{"formula": "In4As3P", "sg": "P-43m", "case": "As on In's site", "xc": "ML-r2SCAN with HSE06 band edges", "remark": "further charges may be stable", "E(0/+) - E_VBM [eV]": 0.6}
{"formula": "Fr2V2SiSn6Te2O20", "sg": "P-1", "case": "interstitial V", "xc": "ML-HSE06", "remark": "further charges may be stable", "E(0/+) - E_VBM [eV]": 2.2}
{"formula": "GaAl3O6", "sg": "R3", "case": "interstitial O", "xc": "ML-r2SCAN with HSE06 band edges", "remark": "further charges may be stable", "E(0/+) - E_VBM [eV]": 1.3}
{"formula": "kesterite CZTS", "case": "Ga_Cu", "xc": "ML-HSE06", "remark": "further charges may be stable", "E(0/+) - E_VBM [eV]": 1.0}
{"formula": "Ba2SiTe4", "sg": "P-6", "case": "Te vacancy", "xc": "ML-HSE06", "remark": "further charges may be stable", "E(0/+) - E_VBM [eV]": 0.6}
{"formula": "AlY3GeO7", "sg": "P1", "case": "Sn_Al", "xc": "ML-HSE06", "remark": "further charges may be stable", "E(0/+) - E_VBM [eV]": 2.0}
{"formula": "K2Pb(SO4)2 (potassium lead sulfate)", "sg": "R-3m", "case": "Sb_Pb", "xc": "ML-HSE06", "remark": "further charges may be stable", "E(0/+) - E_VBM [eV]": 3.9}
{"formula": "Zn3SeS2", "sg": "Cc", "case": "Al_Zn", "xc": "ML-r2SCAN with HSE06 band edges", "remark": "further charges may be stable", "E(0/+) - E_VBM [eV]": 3.0}
{"formula": "Ca2BiO6V", "sg": "Cmc21", "case": "Se_Bi", "xc": "ML-r2SCAN with HSE06 band edges", "remark": "further charges may be stable", "E(0/+) - E_VBM [eV]": 2.5}
{"formula": "Ba2LaTaO6", "sg": "P21/c", "case": "Zr on La's site", "xc": "ML-DD-RSH-CAM", "remark": "further charges may be stable", "E(0/+) - E_VBM [eV]": 5.9}
{"formula": "lithium lanthanum phosphide (Li3LaP2)", "sg": "P-3m1", "case": "V_P", "xc": "ML-HSE06", "remark": "further charges may be stable", "E(0/+) - E_VBM [eV]": 0.9}
{"formula": "BaAl2O(BO3)2", "sg": "R32", "case": "F on O's site", "xc": "ML-HSE06", "remark": "further charges may be stable", "E(0/+) - E_VBM [eV]": 5.0}
{"formula": "SrHfS3 (strontium hafnium sulfide)", "sg": "Pnma", "case": "Pr_Sr", "xc": "ML-r2SCAN with HSE06 band edges", "remark": "further charges may be stable; 4f levels left out", "E(0/+) - E_VBM [eV]": 2.3}
{"formula": "indium lanthanum nitride (InLa3N4)", "sg": "P-43m", "case": "V_La", "xc": "ML-r2SCAN with HSE06 band edges", "remark": "further charges may be stable", "E(0/+) - E_VBM [eV]": 1.1}
{"formula": "CaGeTe3", "sg": "Pnma", "case": "interstitial H", "xc": "ML-HSE06", "remark": "further charges may be stable", "E(0/+) - E_VBM [eV]": 0.5}
{"formula": "Ac2Si2S7", "sg": "P-1", "case": "S on Ac's site", "xc": "ML-DD-RSH-CAM", "remark": "further charges may be stable", "E(0/+) - E_VBM [eV]": 1.2}